Surrogate-model predictions for materials that may not exist

compound & symmetry & system & method & remark & result \\
\hline
Ge/GaAs$_{1-x}$P$_x$ (x = 0.25) heterostructure, (001) orientation, at the in-plane lattice constant of GaP & - & - & ML-HSE06+SOC & this method failed a lab check & electron barrier from the first layer into the second 0.2 eV \\
AlReSi & I4mm & temperature: 300 & ML-DFT-r2SCAN & - & mean lattice thermal conductivity with one isotope of each element at 300 K by the Boltzmann equation in r2SCAN 27 W/(m K) \\
Ca$_4$InS$_6$H & R$\bar{3}$m & In vacancy defect (Vac$_{\mathrm{In}}$), at the defect's most favorable μ limit & ML-r2SCAN with HSE06 band edges & further charges may be stable & formation energy with Fermi level in mid gap 2.2 eV \\
TiPd$_2$PbO$_5$ & P2$_1$/c & - & ML-r2SCAN+U & - & bulk modulus 105 GPa \\
TbNa$_2$RbBr$_2$Cl$_4$ & Cm & - & ML-DFT-HSE06 & - & electronic permittivity 2.5 \\
In0.25Ga0.75As0.3125Sb0.6875/InAs on GaSb(001) & - & - & ML-HSE06+SOC & this method failed a lab check & electron barrier from the first layer into the second -0.5 eV \\
BiAgSe$_2$ & R$\bar{3}$m & H at an interstitial site (H$_{\mathrm{i}}$) & ML-r2SCAN with HSE06 band edges & further charges may be stable & transition level above valence band (+1/0) 0.7 eV \\
Sn$_7$Zn$_2$Sr$_2$As$_2$F$_{18}$ & P2$_1$ & - & ML-DFT-r2SCAN & - & hole mass 2.0 m_e \\